- orthorhombic LuMgAlO4 [Pnma]: ML-r2SCANh (remark: without LO-TO splitting) highest Γ-point phonon frequency 805 cm-1
- HfAl2Cu2Ag2Te2 [P-1]: ML-r2SCAN+U (remark: without LO-TO splitting) highest Γ-point phonon frequency 310 cm-1
- Sr2Nb2O7 [P-31m]: ML-r2SCAN meta-GGA (remark: without LO-TO splitting) highest Γ-point phonon frequency 881 cm-1
- orthorhombic Mg2ZrS4 [Pbam]: ML-r2SCAN meta-GGA (remark: without LO-TO splitting) highest Γ-point phonon frequency 372 cm-1